# Estimates from a network trained on simulations for known or invented materials (not first-principles results)

Compound; Theory; Remark; Valence offset (film less substrate) [eV]
cubic Ca₃BiN(100)/4H SiC(112̄0) heterointerface; ML-r²SCAN+rVV10 with HSE06 band edges; -; 1.6
kesterite Cu₂ZnSnS₄(100)/cubic C(111) heterointerface; ML-r²SCAN+rVV10 with HSE06 band edges; -; 1.1
Ia-3 Gd2O3(110) on P4/nmm PrOI(001); ML-r²SCAN+rVV10 with HSE06 band edges; 4f levels left out; 1.1
hexagonal BaAgSb(101̄2)/monoclinic Ga₂Se₃(010) heterointerface; ML-r²SCAN+rVV10 with HSE06 band edges; -; 1.5
Pnma YCrO3(110) on Pn-3m Cu2O(110); ML-r²SCAN+rVV10 with HSE06 band edges; -; -1.5
P63/mmc Sc2O2S(0001) on R-3m CuInO2(01-12); ML-r²SCAN+rVV10 with HSE06 band edges; -; -0.4
cubic BP(110)/cubic Si(111) heterointerface; ML-r²SCAN+rVV10 with HSE06 band edges; -; -0.3
SiO₂(101) [I4̄2d]/cubic PbTe(100) heterointerface; ML-r²SCAN+rVV10 with HSE06 band edges; -; -4.2
cubic BaO(100)/rhombohedral B₆As(101̄1) heterointerface; ML-r²SCAN+rVV10 with HSE06 band edges; -; 1.6
trigonal BeF₂(101̄1)/monoclinic ZnV₂O₆(101̄) heterointerface; ML-r²SCAN+rVV10 with HSE06 band edges; -; -3.3
palmierite-type Ba₃V₂O₈(0001)/cubic BaZrO₃(100) heterointerface, fit 3; ML-r²SCAN+rVV10 with HSE06 band edges; -; -1.0
palmierite-type Sr₃V₂O₈(011̄2)/cuprite Cu₂O(110) heterointerface; ML-r²SCAN+rVV10 with HSE06 band edges; -; -3.1